Estimates for ideal, clean interfaces

We ran surrogate r2SCAN+rVV10 on a Ta$_5$N$_6$(0001)/TaN(11$\bar{2}$0) [P$\bar{6}$m2] stack and found that its work of separation is 3.09 J/m^2.
When the interface between La(001) and YSi(010) (CrB structure) is calculated with surrogate r2SCAN+rVV10 (remark: this method has passed no lab check, and failed one on pairs that react), the work of separation is 1.71 J/m^2.
When a ThRh$_3$(110)/ZnSe(100) stack is calculated with surrogate r2SCAN+rVV10 (remark: this method failed a lab check: work of separation), the work of separation is 2.1 J/m^2.
When a NbFeSb(110)/SrSnO$_3$(001) stack is calculated with surrogate r2SCAN+rVV10, the work of separation is 2.27 J/m^2.
When a Ta$_2$B(211)/NiS(11$\bar{2}$0) stack is calculated with surrogate r2SCAN+rVV10, the work of separation is 3.4 J/m^2.
We ran surrogate r2SCAN+rVV10 on an In(101)/BaS(100) stack (remark: this method failed a lab check: work of separation) and found that its work of separation is 0.56 J/m^2.
When a Rb$_3$AuO(100)/K$_2$HgO$_2$(001) stack is calculated with surrogate r2SCAN+rVV10, the work of separation is 0.37 J/m^2.
When a Fe$_3$Al$_2$Si$_4$(001)/Pb(110) stack is calculated with surrogate r2SCAN+rVV10, the work of separation is 1.75 J/m^2.
When a ZrRh$_3$(110)/AlF$_3$(10$\bar{1}$4) stack is calculated with surrogate r2SCAN+rVV10 (remark: this method failed a lab check: work of separation), the work of separation is 1.02 J/m^2.
When an Y$_2$BiO$_2$(101)/NbAs(001) stack is calculated with surrogate r2SCAN+rVV10, the work of separation is 2.18 J/m^2.
When Im-3m Na(110) on I-42d CuAlS2(110) is calculated with surrogate r2SCAN+rVV10 (remark: this method failed a lab check: work of separation), the work of separation is 0.78 J/m^2.
We ran surrogate r2SCAN+rVV10 on an YPd$_3$(111)/Ag$_3$Sn(021) stack and found that its work of separation is 2.54 J/m^2.
When a Ti$_5$Si$_3$(0001)/TiW(111) [bcc (111)] stack is calculated with surrogate r2SCAN+rVV10, the work of separation is 5.02 J/m^2.
We ran surrogate r2SCAN+rVV10 on a NbIr(100)/trigonal SiO$_2$(01$\bar{1}$1) stack (remark: this method failed a lab check: work of separation) and found that its work of separation is 2.72 J/m^2.
We ran surrogate r2SCAN+rVV10 on a PtGe(001)/Y$_3$Ge$_4$(001) stack and found that its work of separation is 2.04 J/m^2.
We ran surrogate r2SCAN+rVV10 on a LuPd(100)/NbTe$_2$(10$\bar{1}$) stack and found that its work of separation is 1.9 J/m^2.
We ran surrogate r2SCAN+rVV10 on a DyH$_2$(111)/Ge(111) stack (remark: this method failed a lab check: work of separation) and found that its work of separation is 1.71 J/m^2.
When a ZrTe(10$\bar{1}$0)/ZnCl$_2$(100) stack is calculated with surrogate r2SCAN+rVV10 (remark: this method failed a lab check: work of separation), the work of separation is 0.35 J/m^2.
When a TaRu(101)/Ti$_2$O(0001) stack is calculated with surrogate r2SCAN+rVV10, the work of separation is 4.83 J/m^2.
We ran surrogate r2SCAN+rVV10 on an Au(110)/NdSe(100) stack and found that its work of separation is 1.98 J/m^2.
We ran surrogate r2SCAN+rVV10 on Pa-3 RuSe2(100) on F-43m GaSb(100) and found that its work of separation is 1.41 J/m^2.
When a Ge$_2$ON$_2$(110)/CuBSe$_2$(101) stack is calculated with surrogate r2SCAN+rVV10, the work of separation is 1.09 J/m^2.
When a PtGe$_2$(010)/AgAlTe$_2$(101) stack is calculated with surrogate r2SCAN+rVV10 (remark: this method failed a lab check: work of separation), the work of separation is 0.97 J/m^2.
When Cmcm Pd3S(001) on Pm-3m Ba3SnO(100) is calculated with surrogate r2SCAN+rVV10, the work of separation is 2.46 J/m^2.